Predictions of a model fitted to DFT for known or invented materials

- BaHfGeO5 (I4/m): ML-r2SCANh electronic permittivity 3.57
- ordered Ca<sub>2</sub>ScAl<sub>0.125</sub>Ga<sub>0.875</sub>Te<sub>5</sub> (Cmc2<sub>1</sub>): ML-HSE06 electronic permittivity 7.75
- InSbTe3 (R3m): ML-r2SCAN and r2SCAN+rVV10 electronic permittivity 23.9
- Ba<sub>3</sub>BiSb (P2<sub>1</sub>/c): ML-r2SCAN and r2SCAN+rVV10 electronic permittivity 9.5
- Ba<sub>2</sub>PdHfO<sub>6</sub> (P-1): ML-r²SCAN electronic permittivity 6.12
- double perovskite LiPr<sub>2</sub>OsO<sub>6</sub>: ML-r2SCAN and HSE06 electronic permittivity 4.67
- LiI (R3): ML-r2SCAN and r2SCAN+rVV10 electronic permittivity 3.08
- K<sub>5</sub>TaO<sub>5</sub> (C2/m): ML-r²SCAN electronic permittivity 2.83